U₂KSe₃ (No. 194) was studied in ML-r2SCAN+rVV10, where its energy of cohesion equals 5.0 eV per atom.
Within ML-r²SCAN, Co₈Fe₃Si₅ (No. 221) is found to have an energy of cohesion of 5.1 eV per atom.
Within ML-r²SCAN, Tc6C5 (P63/mcm) is found to have an energy of cohesion of 6.8 eV per atom.
Within ML-r²SCAN, OsNaCsF₆ (No. 149) is found to have an energy of cohesion of 4.2 eV per atom.